Properties predicted by machine learning for possibly hypothetical materials (not calculations):

| crystal | space group | case | method | formation energy of a pair of neighbouring anti-site defects [eV] |
|---|---|---|---|---|
| RaSiO₃ | Pnma | radium–silicon anti-site defect pair, charge: 0 | ML-r²SCAN | 6.49 |